Compound & Method & Remark & Elastic modulus [GPa] \\
\hline
non-crystalline Zr0.49Hf0.29Ti0.14Si0.08OxNy (N/(N+O) = 0.2) & ML-r2SCAN+rVV10 & a learned potential made the glass & 144 \\